Neural-network predictions for possibly hypothetical materials:

At the ML-r2SCAN+rVV10 level, hexagonal CdS (11-20) covered by rhombohedral NaErS2 (10-14) (remark: this method failed a lab check) shows a work of separation of 0.6 J/m².
According to ML-r²SCAN, the gold antimonide AuSb (space group P63/mmc) has a shear modulus of 19 GPa.
At the ML-HSE06 level, Ba2Al2Se5 (space group P21/c) shows an estimated band gap of 3.4 eV.
According to ML-r2SCANh, InAsO3 (space group R3m) has an energy of formation of -1.5 eV per atom.